Note: every value here is a machine-learned estimate of the named method's result; none was calculated or measured. Some random noise has been added.

[ML-estimated r2SCAN+rVV10] The relaxed separation energy per unit area for W(110) on TiN(110) (rock salt structure) with 5.9 atoms/nm² of O between them (remark: this method has passed no lab check, and failed one on pairs that react) is 1.6 J/m².
For reference, the ML-estimated r2SCAN+rVV10 work of separation for the Pd(001)/TaN-ended tungsten carbide-type TaN(10-11) stack with S at 0.17 monolayer coverage between the layers (remark: this method has passed no lab check, and failed one on pairs that react) is 2.86 J/m².
ML-estimated r2SCAN+rVV10 | a layer of Cu(001) on a substrate of valentinite-type Sb2O3(100) with Cl at a dose of 6.0e14 cm^-2 sandwiched between them (remark: this method failed a lab check: a work of adhesion's change between two substrates) | relaxed work of separation (impurity left on the energetically preferred surface) | 0.3 J/m2
Within ML-estimated r2SCAN, the relaxed adhesion energy (work per area to split the interface, minimized over which surface keeps the impurity) for an interface holding a sheet density of 9.3e14 Cl atoms per cm² between Mo(110) and rock salt-type CaO(110) (remark: not checked against measurements) comes to 0.58 J/m2.
For a system consisting of the Ir(111)/Al-ended Ti3AlC2(0001) (312 MAX structure) boundary decorated with O at an areal density of 7.0 nm^-2 (remark: this method has passed no lab check, and failed one on pairs that react), the ML-estimated r2SCAN+rVV10 work of separation is about 4.1 J/m2.
System: Y2O3(110) (bixbyite structure) covered first with H at an areal density of 7.6 nm^-2 and then with Ga(010) (remark: not checked against measurements); functional: ML-estimated r2SCAN; relaxed separation work (lower of the values for leaving the impurity on the film or on the substrate): 0.6 J/m².
Note on an overlayer of Sn(100) on lithium niobate-type LiNbO3(11-20) with C at 10.6 atoms per nm² at the buried interface (remark: not checked against measurements): interfacial work of separation with ML-estimated r2SCAN is about 0.4 J/m².
For a system consisting of a film of W(110) on SiO2(0001) (quartz structure) with 7.3 atoms of Cl per square nanometre at the interface (remark: this method failed a lab check: a work of adhesion's change between two substrates), the ML-estimated r2SCAN+rVV10 relaxed work of adhesion is about 0.3 J/m².
With exchange and correlation described by ML-estimated r2SCAN, the relaxed work of separation for the Al(111)/B-ended ZrB2(0001) (aluminium diboride structure) interface after the addition of 1/4 ML of C (remark: not checked against measurements) is 2.52 J/m2.
ML-estimated r2SCAN+rVV10 relaxed interfacial work of separation for Bi2O3(010) (bismite structure) covered first with a sheet density of 2.5e14 F atoms per cm² and then with Ir(001) (remark: this method failed a lab check: a work of adhesion's change between two substrates): 1.3 J/m².
ML-estimated r2SCAN+rVV10 puts the relaxed separation energy per unit area for the Cr(110)/X2 oxyorthosilicate-type Y2SiO5(001) stack with F at 0.58 monolayer coverage between the layers (remark: this method failed a lab check: a work of adhesion's change between two substrates) at 1.2 J/m².
This section concerns Au(001) on rutile-type SnO2(100) with 2.2e14 C atoms per square centimetre between them (remark: not checked against measurements), whose relaxed work of separation in ML-estimated r2SCAN is about 0.1 J/m².
What does ML-estimated r2SCAN+rVV10 give for the relaxed film-substrate work of separation of Fe2P-type Pd2Si(11-21) covered first with 8.5 Zr atoms per square nanometre and then with TiN(001) (remark: this method has passed no lab check, and failed one on pairs that react)? 3.24 J/m².
The entry for Au(111) on RuO2(110) (rutile structure) with Cl at an areal density of 6.0 nm^-2 trapped beneath the film (remark: this method has passed no lab check, and failed one on pairs that react) records the ML-estimated r2SCAN+rVV10 relaxed work of separation (impurity left on the energetically preferred surface) as 1.0 J/m2.
